At the ML-r²SCAN+U and HSE06 level, Zn<sub>2</sub>RuAsO<sub>6</sub> (C2/c) shows a strongest infrared line's intensity of 1388 km/mol.

At the ML-r²SCAN level, Hf<sub>2</sub>Pt<sub>5</sub>Cu (Pbam) shows a reflectance (633 nm) of 55.0 %.

According to ML-r²SCAN+rVV10, Y<sub>6</sub>WO<sub>12</sub> (01-12) covered by ThNi<sub>2</sub> (10-11) has a shortest distance across of 2.04 Å.

At the ML-r²SCAN+rVV10 level, Fddd TiGe2(010) on Fm-3m YH2(111) shows a contact potential of 1.77 eV.

According to ML-r²SCAN, Ti<sub>2</sub>InSi (Amm2) has a reflectance (450 nm) of 45.8 %.

At the ML-r²SCAN level, Sr3CaPtO6 (R-3c) (at 300 K) shows a lattice thermal diffusivity of 2.35 mm²/s.

According to ML-r²SCAN+U, KMn<sub>4</sub>O<sub>8</sub> (R-3m) has a largest atomic moment of 3.43 μB.

At the ML-r²SCAN+rVV10 level, Rb<sub>2</sub>Cu<sub>2</sub>PaSe<sub>4</sub> (C2/m) shows a net magnetic moment of 0.000 μB/atom.

At the ML-r²SCAN level, La<sub>2</sub>V<sub>10</sub>Cr<sub>12</sub>Si<sub>2</sub>Pd<sub>3</sub> (P3m1) shows a permittivity at 633 nm (ε1) of 5.3.

At the ML-r²SCAN level, MgWPt<sub>6</sub> (P4/mmm) shows a states at Fermi level with spin-orbit coupling of 0.441 per eV per atom.

At the ML-r²SCAN level, BaMgO<sub>2</sub> (Pnma) shows an isochoric specific heat at 298 K of 0.429 J/(g K).

According to ML-DD-RSH-CAM, a Sc antisite on the Ge site (Sc<sub>Ge</sub>) in Sc<sub>3</sub>Ge<sub>2</sub>SbTe<sub>8</sub> (C2/m) (remark: further charges may be stable) has a transition level below conduction band (0/-1) of 0.05 eV.

At the ML-r²SCAN+rVV10 and r²SCAN level, CdSe (P6422) shows a largest harvesting figure of 1.00 GPa.

At the ML-r²SCAN level, La3Cu2Sn2 (Immm) shows an interband ε2 (1.5 eV) of 19.0.

According to ML-r²SCAN+U, NiRuO3(OH) (Pm) has a spin polarisation of current of 62 %.

At the ML-r²SCAN level, Sr<sub>2</sub>Ge (Pnma) (at T = 300 K) shows a lattice thermal conductivity of 1.17 W/(m K).

At the ML-r²SCAN level, Sr<sub>3</sub>Bi(BO<sub>3</sub>)<sub>3</sub> (R-3) shows a hydrostatic bulk modulus of 74 GPa.

At the ML-r²SCAN+rVV10 level, K<sub>8</sub>As<sub>2</sub>Te (R-3m) shows an elastic constant (C11) of 28 GPa.

At the ML-r²SCAN level, GePd<sub>9</sub>Ag<sub>2</sub> (P4/mmm) shows a mean sound speed of 2.10 km/s.

At the ML-r²SCAN level, Cu2ZnSnSe2S2 (C2/c) shows a vibrational free energy (1000 K) of -411 meV/atom.

According to ML-HSE, the (10-10) facet of KLaFe(CN)<sub>6</sub> (P-31c) (from the bulk band edges) has an electron affinity of 1.31 eV.

At the ML-r²SCAN shifted to the HSE06 gap level, SrAgBiSe<sub>3</sub> (Pnma) shows an onset of direct absorption at 10 per μm of 2.41 eV.

According to ML-r²SCAN, Fe<sub>4</sub>Sb<sub>5</sub>As<sub>2</sub> (I-42m) has a resistivity times mean free path along best axis of 32.8 ×10⁻¹⁶ Ω m².

At the ML-r²SCAN level, Mg4Mn3Ga3 (Cmcm) shows a volume of 17.5 Å³/atom.